Neither calculated nor measured, every value below is a machine-learned model's estimate of what the named method would find. Some random noise has been added.

In this work, the binding energy for neutral pair from neutral constituents (positive if bound) for interstitial Na next to interstitial Zn in rhombohedral LaAlO3 (R-3c) at the ML-predicted HSE06 level is 0.8 eV.
The value we adopt for the ML-predicted HSE06 pair binding energy for neutral pair from neutral constituents (positive if bound) of Hf on Cu's site next to interstitial Mn in Cu2O (Pn-3m) is 2.67 eV.
Entry for the H-Ti pair (H_i–Ti_i) in 4H-SiC: ML-predicted HSE06 binding energy (positive if they attract) (between neutral defects) = 1.82 eV.
The ML-predicted HSE06 result for the pair binding energy (neutral defects, isolated defects minus complex) of Br on N's site next to C on N's site in beta-Si3N4 (P63/m) is 5.20 eV.
In the ML-predicted HSE06 description of the oxygen–bromine complex (O_N–Br_N) in hexagonal boron nitride, the binding energy of the complex (isolated defects minus complex) for neutral defects is 2.5 eV.
What does ML-predicted HSE06 give for the binding energy (separated minus paired, all defects neutral) of single-layer MoTe2 containing an extra niobium atom on the monolayer and the zirconium adatom as nearest neighbours? -0.07 eV.
Next is Bi on Al's site next to Sb on O's site in α-Al2O3 (R-3c), where ML-predicted HSE06 puts the pair binding energy (energy cost of separating the pair) for neutral defects at 4.6 eV.
In ML-predicted HSE06, the association energy (neutral pair from neutral constituents, energy cost of separating the pair) associated with Na on In's site next to Nb on Zn's site in InGaZnO4 (P2/m, an ordered alloy) is about 5.1 eV.
If you need the pair binding energy (neutral pair from neutral constituents, positive means attraction) for the nitrogen-scandium pair (N_As–Sc_i) in zincblende AsGa, ML-predicted HSE06 gives 0.7 eV.
Note on the molybdenum-sodium pair (Mo_i–Na_i) in 3C-SiC (F-43m, #216): E_bind (> 0 is attractive) for neutral pair from neutral constituents with ML-predicted HSE06 is about 2.7 eV.
The ML-predicted HSE06 result for the binding energy (positive if they attract) (between neutral defects) of a complex of a substitutional Mo impurity at the Ga site and an interstitial Fe atom (Mo_{Ga}–Fe_{i}) in zinc blende GaAs (F-43m) is about 1.6 eV.
The entry for Hf on Ti's site next to N on O's site in rutile TiO2 (P42/mnm) records the ML-predicted HSE06 binding energy of the complex (neutral pair from neutral constituents, > 0 is attractive) as 0.13 eV.
The entry for Bi substituting for C next to Bi substituting for Si in 4H-SiC records the ML-predicted HSE06 binding energy (positive if they attract) (between neutral defects) as about -0.3 eV.
Applied to Au in an interstitial position neighboring Ba on the La site in A-lanthanum(III) oxide, ML-predicted HSE06 gives the E_bind (neutral defects, energy cost of separating the pair) as 1.8 eV.
The ML-predicted HSE06 number for the complex binding energy for neutral defects (positive if bound) of a sulfur-for-oxygen substitution complexed with a titanium interstitial in hafnium zirconate (Pc, no. 7, ordered alloy) is 0.87 eV.
